LaRuAg [C2/m] by ML-r²SCAN => maximum plasma frequency 3.75 eV
In2CuSc [P4/mmm] by ML-r²SCAN => width of the energy range where the principal components of Re ε differ in sign 0.000 eV